Surrogate-model predictions for real and hypothetical materials:

crystal, symmetry, system, method, remark, result
ZnNi2AsO6, R3, -, ML-r²SCAN, -, elastic shear modulus 75 GPa
holmium titanium indium carbide HoTi2InC2, I4/mmm, -, ML-r²SCAN, -, Drude plasma frequency calculated with r2SCAN 3.65 eV
amorphous 83TiO2·12.9P2O5·4.1La2O3, -, -, ML-r2SCAN+rVV10, a learned potential made the glass, mass density 3.73 g/cm^3
ordered BaAg2Se1.75S0.25, C2/m, -, ML-r2SCAN+rVV10, -, effective mass of a hole (m*h) 0.78 mₑ
NiRu2Al4, P4/mmm, -, ML-r²SCAN, -, E_f -0.68 eV atom⁻¹
amorphous Mg6Ge6Ga5Te83, -, -, ML-r2SCAN+D3, a learned potential made the glass, formation energy -0.02 eV atom⁻¹
barium nickel oxide BaNiO3, P6_3/mmc, point defect Y_Ba, ML-r2SCAN with HSE06 band edges, further charges may be stable, (+1/0) donor level above the valence band 2.30 eV
(20-23) intermetallic TbPt2Pd surface, P6_3/mmc, -, ML-r²SCAN, -, surface energy γ 1.71 J/m2
V3Be gate electrode on a-ZrO2, -, -, ML-r²SCAN, a learned potential made the glass, ideal work of separation with unrelaxed surfaces 3.73 J/m2
intermetallic Cu3Hf, Pmmn, "interchange of one Hf atom and one Cu atom, charge: 0", ML-r²SCAN, -, antisite pair formation energy (nearby sites) 1.75 eV
(0 0 1) intermetallic Zr2CoSn2 surface, C2/m, -, ML-r²SCAN, -, ΔE_OH* (r2SCAN) -1.49 eV
NbSe2Br2, C2/m, T = 300 K, ML-r2SCAN+rVV10, -, κ_lat without phonon-isotope scattering 3.8 W/m-K
amorphous 23.4In2O3·18.4Ga2O3·29.8SnO2·28.4SiO2, -, -, ML-r2SCAN+rVV10, a learned potential made the glass, mass density 5.50 g/cm^3
Hf5ZrGe4, P4/m, (120) surface, ML-r²SCAN, -, surface energy γ 1.92 J/m2
Ge/Si0.46875Ge0.5Sn0.03125 on Si0.3125Ge0.6875(001), -, -, ML-HSE06+SOC, this method failed a lab check, conduction-band edge of Si0.46875Ge0.5Sn0.03125 above that of Ge -0.21 eV
cesium cerium silver selenide CsCeAgSe3, P2_1/m, "interchange of one Ce atom and one Ag atom, charge: 0", ML-r2SCAN+rVV10, -, antisite pair formation energy (nearby sites) 2.22 eV